{"formula": "Ni₂TaZn", "sg": "Fm3̄m", "xc": "ML-r2SCAN meta-GGA", "intraband plasma frequency [eV]": 4.50}
{"formula": "MgZn2Ga7Ag2", "sg": "R3", "xc": "ML-r2SCAN meta-GGA", "intraband plasma frequency [eV]": 6.31}
{"formula": "Cu₇Fr", "sg": "C2/m", "xc": "ML-r2SCAN meta-GGA", "intraband plasma frequency [eV]": 5.02}
{"formula": "Ga₂PdSc", "sg": "Pnma", "xc": "ML-r2SCAN meta-GGA", "intraband plasma frequency [eV]": 2.92}
{"formula": "Al₄Rh₆Sr", "sg": "P6̄m2", "xc": "ML-r2SCAN meta-GGA", "intraband plasma frequency [eV]": 3.67}
{"formula": "Ir₂Y₆Zr", "sg": "Immm", "xc": "ML-r2SCAN meta-GGA", "intraband plasma frequency [eV]": 1.65}
{"formula": "Al7Ga6Ag10Ir6", "sg": "C2/m", "xc": "ML-r2SCAN meta-GGA", "intraband plasma frequency [eV]": 4.31}
{"formula": "C₆NiTe₆", "sg": "C2", "xc": "ML-r²SCAN+rVV10", "intraband plasma frequency [eV]": 1.48}
{"formula": "Hf₂Ni₆Pt", "sg": "C2/m", "xc": "ML-r2SCAN meta-GGA", "intraband plasma frequency [eV]": 3.23}
{"formula": "Fe₆RhTa₂₇Zr₂", "sg": "Pnma", "xc": "ML-r2SCAN meta-GGA", "r2SCAN plasma frequency [eV]": 2.41}
{"formula": "AgBa₂Pt", "sg": "Amm2", "xc": "ML-r2SCAN meta-GGA", "intraband plasma frequency [eV]": 3.63}
{"formula": "Al₃CrFe₂In₃Y₆", "sg": "Immm", "xc": "ML-r2SCAN meta-GGA", "intraband plasma frequency [eV]": 1.83}
{"formula": "Ag5AuZn6", "sg": "Cmmm", "xc": "ML-r2SCAN meta-GGA", "intraband plasma frequency [eV]": 8.55}
{"formula": "Mn₃S₂Se₂", "sg": "Cm", "xc": "ML-r²SCAN+rVV10", "intraband plasma frequency [eV]": 1.70}
{"formula": "NiTi₂V", "sg": "P4/mmm", "xc": "ML-r2SCAN meta-GGA", "intraband plasma frequency [eV]": 3.13}
{"formula": "Fe₆MnNi₅Pd₃Te₉", "sg": "P4/nmm", "xc": "ML-r2SCAN meta-GGA", "intraband plasma frequency [eV]": 2.57}
{"formula": "ScCoCuIn", "sg": "F-43m", "xc": "ML-r2SCAN meta-GGA", "intraband plasma frequency [eV]": 3.60}
{"formula": "Mg2Al4FeAgAu8", "sg": "I-4m2", "xc": "ML-r2SCAN meta-GGA", "intraband plasma frequency [eV]": 5.70}
{"formula": "Ag₃Au₂Fe₃", "sg": "P4/mmm", "xc": "ML-r2SCAN meta-GGA", "intraband plasma frequency [eV]": 5.92}
{"formula": "Be₇Hf₄₂Mn₂N₂₉", "sg": "Amm2", "xc": "ML-r2SCAN meta-GGA", "intraband plasma frequency [eV]": 2.11}
{"formula": "AlNi₁₁Pd₉Pt₆", "sg": "Pmm2", "xc": "ML-r2SCAN meta-GGA", "intraband plasma frequency [eV]": 4.47}
{"formula": "Ba₂Ge₂Sr", "sg": "P4/nmm", "xc": "ML-r2SCAN meta-GGA", "intraband plasma frequency [eV]": 1.76}
{"formula": "CoPd₃Pt₁₃Sc₂W", "sg": "Imm2", "xc": "ML-r2SCAN meta-GGA", "intraband plasma frequency [eV]": 3.20}
{"formula": "Br₃La₃SiSn₂Te₃", "sg": "P4/nmm", "xc": "ML-r²SCAN+rVV10", "intraband plasma frequency [eV]": 2.82}